These notes report only estimates from a machine-learned model of what the named methods would give, not calculations or measurements. Some random noise has been added.

ML-r2SCAN | B on a host lattice site at the interface of Si(110) with an overlayer of Rh2Sb (relaxed from COD 7222905) (remark: an idealized interface) | best-site segregation energy | -0.7 eV
For the S_i defect at the boundary between Si(001) and a film of amorphous Al2Hf2O7 (remark: an idealized interface; a learned potential made the glass), we find the ML-r2SCAN interfacial segregation energy (energy at the preferred interface site, taking the semiconductor interior as zero) to be -2.66 eV.
Turning to an extra Au atom between lattice sites at the interface of Si(001) with an overlayer of amorphous Si0.7Ge0.3O2 (remark: an idealized interface; a learned potential made the glass), the ML-r2SCAN interfacial dopant segregation energy amounts to about -2.19 eV.
System: N substituting for Si at the interface of amorphous Zr0.7La0.3O1.85 on Si(001) (remark: an idealized interface; a learned potential made the glass); functional: ML-r2SCAN; interfacial segregation energy: -2.3 eV.
With exchange and correlation described by ML-r2SCAN, the interfacial segregation energy for the Ru interstitial at the Si(001) face beneath a layer of amorphous Sc0.9Hf0.1O1.55 (remark: an idealized interface; a learned potential made the glass) is -0.01 eV.
ML-r2SCAN minimum segregation energy (interface minus semiconductor interior, at the most favourable site) for a substitutional Mg atom at the interface that Si(110) forms with Ta3Au (remark: an idealized interface): -3.20 eV.
For one Mo atom in an interstitial position at the interface between amorphous Y0.8Sr0.2O1.4 and Si(001) (remark: an idealized interface; a learned potential made the glass), ML-r2SCAN gives the segregation energy (negative when the best interface site is more stable than a site inside the semiconductor) as about 0.24 eV.
What does ML-r2SCAN give for the segregation energy of an interstitial Nb atom at the interface of Si(001) with an overlayer of LaB6 (remark: an idealized interface)? -1.5 eV.
With ML-r2SCAN, the bulk-to-interface transfer energy (dopant energy at the best interface site minus that in the semiconductor) for C on the Si sublattice at the plane of contact between V3Si and SiGe(110) (remark: an idealized interface) is -0.8 eV.
With exchange and correlation described by ML-r2SCAN, the segregation energy (negative when the best interface site is more stable than a site inside the semiconductor) for the Hf_i defect where amorphous Hf0.5Zr0.5O1.45N0.36 meets Si(001) (remark: an idealized interface; a learned potential made the glass) is about -4.2 eV.
Modelling the S_i defect placed at the amorphous SnO2-on-Si(001) interface (remark: an idealized interface; a learned potential made the glass) with ML-r2SCAN, one finds that the segregation energy is about -2.2 eV.
